Approximate values: calculated results with some random noise added.

System: VIr3 on 3C-SiC(001) (remark: this method failed its lab check); functional: approximate r²SCAN with HSE06 band edges; hole barrier: about 0.94 eV.
For the upper bound on the migration barrier (in all three dimensions) of Au migration by the interstitial mechanism in GeO2 (P42/mnm, rutile, charge +3), approximate r²SCAN yields about 1.06 eV.
Entry for a-Ti0.33(Si,Ge)0.67/Si0.5Ge0.5 interface model 1 with C_Ge in plane 2 (site 3, first shell of 1 Ge and 3 Si): approximate HSE06 + spin-orbit coupling shift of the electron barrier = about 0.0 eV.
The table lists the approximate HSE shift of the band offsets (Al0.5Ga0.5As less GaAs) for In in place of Al or Ga at the interface of Al0.5Ga0.5As on GaAs(001) (1.56×10¹⁴ per cm²) as about 0.0 eV.
Approximate HSE predicts the segregation energy (from the interior of GaN) for the Fe-on-Al or Fe-on-Ga substitutional defect at the interface of Al0.25Ga0.75N on (0001) GaN (2.85×10¹⁴ cm⁻²) to be -0.03 eV.
We report the approximate r²SCAN upper bound on the migration barrier (in all three dimensions) for O_i migration in ordered zinc-blende In0.5Ga0.5As (q=0) as about 2.2 eV.
As for the Ag host with Br solute at T = 650 K, the segregation energy at the deepest site with approximate r²SCAN comes out at -0.7 eV.
When a defect pair of a boron substitutional on gallium and a copper substitutional on gallium in cubic AsGa is treated with approximate r²SCAN, the binding energy (positive if they attract) (B_Ga(0) + Cu_Ga(-1) → B_Ga–Cu_Ga(-1)) is about 0.10 eV.
Going by approximate HSE, the binding energy (positive if they attract) (between neutral defects) for a defect pair of a germanium substitutional and a vacancy in C (Fd-3m) should be about 5.90 eV.
Note on a defect pair of an aluminum substitutional on yttrium and a nitrogen substitutional on oxygen in cubic O3Y2 (Ia-3): metastable transition level above valence band (+1/0) with approximate r²SCAN is about 1.1 eV.
The approximate r²SCAN data give the transition level above valence band (0/-2) for a defect pair of a carbon substitutional on aluminum and a carbon substitutional on aluminum in alpha-Al2O3 (remark: the host may rearrange around C_Al–C_Al(0); C_Al–C_Al(0) may not be converged) as 4.00 eV.
Q: What is the approximate PBE0 transition level above valence band (-2/-3) for a defect pair of a silicon substitutional on hafnium and a titanium substitutional on hafnium in HfO2 (Pca2_1)? A: 5.63 eV.
For a system consisting of a defect pair of the gallium vacancy and the hydrogen interstitial in beta-Ga2O3 (C2/m) (remark: v_Ga–H_i(+2) can rearrange into a lower defect; the host may rearrange around v_Ga–H_i(+2); the host may rearrange around v_Ga–H_i(+1); v_Ga–H_i can rearrange into a lower defect), the approximate r²SCAN transition level above valence band (+2/+1) is 0.27 eV.
The predicted segregation energy (from the interior of In0.5Al0.5As) for substitutional Se on the As site at the In0.5Al0.5As/In0.5Ga0.5As(001) interface (1.44×10¹⁴ cm⁻²), using approximate HSE, is -0.1 eV.
For the migration barrier (in all three dimensions) of migration of the Mg_Ag–V_Ag pair in fcc Ag, approximate r²SCAN yields 0.76 eV.
